# ML estimates for materials that may not exist (not simulated directly)

Calculations on amorphous Nb63Na22Ca15 oxide with ML-r²SCAN with HSE06's shift (remark: a learned potential made the glass; this method failed a lab check) yield a predicted Tauc band gap of 4.40 eV. With ML-r²SCAN with HSE06's shift, we obtain for amorphous Si83Mg17 oxide (remark: a learned potential made the glass; this method failed a lab check) a predicted Tauc band gap of 6.79 eV. Calculations on amorphous Zr68Hf27N5 oxide with ML-r²SCAN with HSE06's shift (remark: a learned potential made the glass; this method failed a lab check) yield a predicted Tauc band gap of 4.73 eV. Calculations on non-crystalline Sn/W/In-doped ZnO (15 cation % Sn, 3 cation % W and 2 cation % In) with ML-r²SCAN with HSE06's shift (remark: a learned potential made the glass; this method failed a lab check) yield a predicted Tauc band gap of 2.38 eV. With ML-r²SCAN with HSE06's shift, we obtain for non-crystalline Si-Zr-Sr-O (cation ratio Si:Zr:Sr = 66:22:12) (remark: a learned potential made the glass; this method failed a lab check) a predicted Tauc band gap of 5.92 eV. Calculations on non-crystalline La17.7Hf11.4Al8.4Zr4.6O31.3N26.6 with ML-r²SCAN with HSE06's shift (remark: a learned potential made the glass; this method failed a lab check) yield a predicted Tauc band gap of 3.30 eV. With ML-r²SCAN with HSE06's shift, we obtain for non-crystalline La-doped HfO2 (6 cation % La) (remark: a learned potential made the glass; this method failed a lab check) a predicted Tauc band gap of 5.49 eV. Calculations on non-crystalline Sn-Al-In-O (cation ratio Sn:Al:In = 47:40:13) with ML-r²SCAN with HSE06's shift (remark: a learned potential made the glass; this method failed a lab check) yield a predicted Tauc band gap of 2.90 eV. With ML-r²SCAN with HSE06's shift, we obtain for non-crystalline silicon-arsenic-selenium (30 at.% Si, 32 at.% As and 38 at.% Se) (remark: a learned potential made the glass; this method failed a lab check) a predicted Tauc band gap of 1.83 eV. Calculations on non-crystalline Al-Sr-Ti-O (cation ratio Al:Sr:Ti = 62:26:12) with ML-r²SCAN with HSE06's shift (remark: a learned potential made the glass; this method failed a lab check) yield a predicted Tauc band gap of 4.77 eV. Calculations on non-crystalline Al-Si-Hf-O (cation ratio Al:Si:Hf = 50:34:16) with ML-r²SCAN with HSE06's shift (remark: a learned potential made the glass; this method failed a lab check) yield a predicted Tauc band gap of 6.14 eV. Calculations on amorphous Si53Sr35Ti12 oxide with ML-r²SCAN with HSE06's shift (remark: a learned potential made the glass; this method failed a lab check) yield a predicted Tauc band gap of 4.57 eV. With ML-r²SCAN with HSE06's shift, we obtain for amorphous Zn82Hf10Zr8 oxide (remark: a learned potential made the glass; this method failed a lab check) a predicted Tauc band gap of 2.91 eV. With ML-r²SCAN with HSE06's shift, we obtain for non-crystalline Zn-W-La-O (cation ratio Zn:W:La = 47:35:18) (remark: a learned potential made the glass; this method failed a lab check) a predicted Tauc band gap of 4.18 eV. Calculations on a-Si₀.₅₁Al₀.₄₉O₀.₈₇₇N₀.₅₈₅ with ML-r²SCAN with HSE06's shift (remark: a learned potential made the glass; this method failed a lab check) yield a predicted Tauc band gap of 5.20 eV. Calculations on amorphous Sn65Si21Zn14 oxide with ML-r²SCAN with HSE06's shift (remark: a learned potential made the glass; this method failed a lab check) yield a predicted Tauc band gap of 2.71 eV. With ML-r²SCAN with HSE06's shift, we obtain for non-crystalline (Te0.89Ge0.11)O2 (remark: a learned potential made the glass; this method failed a lab check) a predicted Tauc band gap of 3.61 eV. Calculations on non-crystalline (Hf0.96Si0.04)O2 with ML-r²SCAN with HSE06's shift (remark: a learned potential made the glass; this method failed a lab check) yield a predicted Tauc band gap of 5.51 eV. Calculations on non-crystalline Bi-Te-O (cation ratio Bi:Te = 71:29) with ML-r²SCAN with HSE06's shift (remark: a learned potential made the glass; this method failed a lab check) yield a predicted Tauc band gap of 3.31 eV. With ML-r²SCAN with HSE06's shift, we obtain for amorphous Si68Sr23Ge9 oxide (remark: a learned potential made the glass; this method failed a lab check) a predicted Tauc band gap of 5.96 eV. Calculations on amorphous Sb32Ge18Te50 with ML-r²SCAN with HSE06's shift (remark: a learned potential made the glass; this method failed a lab check) yield a predicted Tauc band gap of 0.49 eV. With ML-r²SCAN with HSE06's shift, we obtain for non-crystalline niobium-gallium-aluminum-selenium (32 at.% Nb, 22 at.% Ga, 8 at.% Al and 38 at.% Se) (remark: a learned potential made the glass; this method failed a lab check) a predicted Tauc band gap of 1.98 eV. With ML-r²SCAN with HSE06's shift, we obtain for non-crystalline Al-Zr-P-O (cation ratio Al:Zr:P = 46:37:17) (remark: a learned potential made the glass; this method failed a lab check) a predicted Tauc band gap of 5.53 eV. Calculations on non-crystalline Ga-Zr-Zn-O (cation ratio Ga:Zr:Zn = 64:26:10) with ML-r²SCAN with HSE06's shift (remark: a learned potential made the glass; this method failed a lab check) yield a predicted Tauc band gap of 4.24 eV.